Estimates for ideal, clean interfaces

ML-estimated r2SCAN+rVV10 predicts that cubic Al(110)/cubic LaMg(110) has a work of separation of 2.3 J/m².